Estimated by a model fitted to DFT

| crystal | method | remark | work of separation [J/m²] |
|---|---|---|---|
| CuPd(110)/TaN-terminated Ta2N(−12−11) (ε-Fe2N structure) | ML-estimated r2SCAN+rVV10 | this method has passed no lab check, and failed one on pairs that react | 3.91 |
| K(111)/Dy(0001) junction | ML-estimated r2SCAN+rVV10 | - | 0.64 |
| ZrSiS(001)/Nb3Se4(11-20) junction | ML-estimated r2SCAN+rVV10 | - | 0.47 |
| Pd3Sn(111)/CdCl2(0001) junction | ML-estimated r2SCAN+rVV10 | this method failed a lab check: work of separation | 0.41 |
| Zr2Ni(110)/RbCaF3(100) junction | ML-estimated r2SCAN+rVV10 | this method failed a lab check: work of separation | 1.26 |
| Hf5Si3(0001)/AlB2(0001) junction | ML-estimated r2SCAN+rVV10 | - | 3.71 |
| LaOF(100)/CdBr2(0001) junction | ML-estimated r2SCAN+rVV10 | - | 0.32 |
| Li(110)/Ga2O3(010) (β-gallia structure) | ML-estimated r2SCAN+rVV10 | this method failed a lab check: a work of adhesion's change between two substrates | 3.06 |
| Pm-3m FeNi3(100) on Pnma BaCu2S2(001) | ML-estimated r2SCAN+rVV10 | this method failed a lab check: work of separation | 2.9 |
| LiGa(111)/PtCoO2(0001) junction | ML-estimated r2SCAN+rVV10 | - | 3.95 |
| Im-3m Nb(100) on Pbam Ti9Se2(010) | ML-estimated r2SCAN+rVV10 | - | 3.05 |
| Nb(110)/InSiTe3(0001) junction | ML-estimated r2SCAN+rVV10 | this method failed a lab check: work of separation | 2.15 |
| Pb(111)/LaGaO3(010) (orthorhombic perovskite structure) | ML-estimated r2SCAN+rVV10 | this method failed a lab check: a work of adhesion's change between two substrates | 1.25 |
| Ta(110) on ReB2(10−10) (rhenium diboride structure) | ML-estimated r2SCAN+rVV10 | this method has passed no lab check, and failed one on pairs that react | 5.98 |
| Ru(10-10)/SrHfO3(010) junction | ML-estimated r2SCAN+rVV10 | this method failed a lab check: work of separation | 2.08 |
| Ta3AlC2(0001)/MgRh2O4(111) junction | ML-estimated r2SCAN+rVV10 | this method failed a lab check: work of separation | 4.03 |
| NbSe2(0001)/V6C5(0001) junction | ML-estimated r2SCAN+rVV10 | - | 1.12 |
| NiSi2(111)/Tb(10-11) junction | ML-estimated r2SCAN+rVV10 | - | 3.58 |
| Mo3Ge(100)/Bi2GeO5(100) junction | ML-estimated r2SCAN+rVV10 | this method failed a lab check: work of separation | 2.76 |
| WN(10-10)/SrMg(100) junction | ML-estimated r2SCAN+rVV10 | - | 2.22 |
| W2C(010)/V2GaC(0001) junction | ML-estimated r2SCAN+rVV10 | - | 5.46 |
| PdGa(100)/MgAg(110) junction | ML-estimated r2SCAN+rVV10 | - | 2.32 |
| NbB2(11-20)/SnO(001) junction | ML-estimated r2SCAN+rVV10 | this method failed a lab check: work of separation | 1.02 |
| P63/mcm Nb5N6(0001) on P6/mmm LaCu2(10-11) | ML-estimated r2SCAN+rVV10 | - | 1.83 |
| Ta2Se(001)/Al(110) junction | ML-estimated r2SCAN+rVV10 | - | 0.53 |
| Pm-3m MgAu(110) on F-43m BeSe(110) | ML-estimated r2SCAN+rVV10 | this method failed a lab check: work of separation | 0.54 |
| hexagonal CdSe(11-20)/CaWO4(112) junction | ML-estimated r2SCAN+rVV10 | - | 0.6 |
| P4/mmm CoPt(101) on Pbam Ru5Si3(010) | ML-estimated r2SCAN+rVV10 | - | 3.78 |
| Pt(110)/ThN(100) junction | ML-estimated r2SCAN+rVV10 | - | 3.98 |
| Pd3Sn(100)/Cu2CdGeTe4(001) junction | ML-estimated r2SCAN+rVV10 | this method failed a lab check: work of separation | 2.03 |
| La(111)/Sr-terminated SrHfO3(010) (orthorhombic perovskite structure) | ML-estimated r2SCAN+rVV10 | this method failed a lab check: a work of adhesion's change between two substrates | 1.26 |
| CuAu(110)/WSi2(110) junction | ML-estimated r2SCAN+rVV10 | - | 3.03 |